1. amorphous Si77Mg17Ti6 oxide: ML-DFT-r2SCAN (remark: a learned potential made the glass) predicted bandgap with tail states 3.28 eV
2. amorphous Pr2O3 on an InGaAs2 substrate: ML-r²SCAN with hybrid band edges (remark: a learned potential made the glass; this method failed a lab check; 4f levels left out) conduction band discontinuity ΔEc (positive if higher in Pr2O3) 2.48 eV
3. La-Sc-Co compound LaSc2Co9 in R-3m: ML-DFT-r2SCAN shear elastic modulus 30.7 GPa
4. HfRh2Ag in P4/mmm: ML-DFT-r2SCAN plasma frequency ωp 4.39 eV
5. (Ta2O5)0.431(PbO)0.462(Bi2O3)0.108 glass: ML-r²SCAN+rVV10 (remark: a learned potential made the glass) elastic modulus 56 GPa
6. PbN2Br2 in C2/m: ML-r²SCAN+rVV10 predicted band gap 3.24 eV
7. MnSn2TaO8 (manganese tin tantalum oxide) in Cmmm, (100) face: ML-r²SCAN+U surface energy σ 0.99 J/m2
8. RuGa2(111)/ZnSnAs2(110) junction: ML-r²SCAN+rVV10 with HSE06 band edges valence band discontinuity ΔEv (positive if higher in RuGa2) 0.78 eV
9. C49-TiSi2/AlGaN2(000-1) interface: ML-r²SCAN with HSE06 band edges (remark: this method failed a lab check) n-type Schottky barrier 1.56 eV
10. La3Co7B2 in C2/m: ML-DFT-r2SCAN ρ(300 K) 94 uOhm cm
11. Na2HfMoO6 (sodium hafnium molybdenum oxide) in Pna21, neutral point defect v(O), in the oxygen-rich limit: ML-DFT-r2SCAN ΔEf 4.39 eV
12. titanium in P63/mmc, Sb in dilute solid solution: ML-DFT-r2SCAN solution energy relative to the elemental solute -1.33 eV
13. cadmium telluride (110) surface in Fm-3m: ML-RPBE RPBE adsorption energy of CO -0.08 eV
14. (Al2O3)0.369(In2O3)0.27(WO3)0.262(MgO)0.098 glass: ML-DFT-r2SCAN (remark: a learned potential made the glass) static dielectric constant 12.1
15. Au dissolved in Pt at 750 K: ML-DFT-r2SCAN grain boundary segregation free energy -0.15 eV
16. Fr3Ac3As4S12 in R-3m: ML-r²SCAN+rVV10 me* 0.92 mₑ
17. gallium selenide in P63/mmc, point defect N(Se): ML-r²SCAN+rVV10 with HSE06 band edges (remark: further charges may be stable) (0/+) charge transition level above the VBM 0.01 eV
18. Ba5Nb4O15 in P-3m1, K on Ba's site, in the growth that favours it most: ML-r²SCAN with HSE06 band edges (remark: further charges may be stable) defect formation energy at mid-gap 0.18 eV
19. Ba2Sc2O5 (barium scandium oxide) in Ima2: ML-DFT-r2SCAN static dielectric constant ε0 17.9
20. Sc3Zn3B2Ir11Rh2 (112) surface in P4/mmm: ML-DFT-PBEsol surface energy σ 2.43 J/m2
21. Zn3In2Ge3B4N12 in R3m: ML-r²SCAN+rVV10 hole effective mass mh* 1.42 mₑ
22. KNH2SeO3 in Pbcm: ML-DFT-r2SCAN (remark: without LO-TO splitting) highest phonon wavenumber at q = 0 (without LO–TO splitting) 3467 cm⁻¹
23. SrPTe3 in P21/c: ML-r²SCAN+rVV10 me* 0.87 mₑ
24. La2NdBi6P3O21 (001) surface in Pm, from the bulk band edges: ML-DFT-HSE06 (remark: 4f levels left out) ionization energy 5.92 eV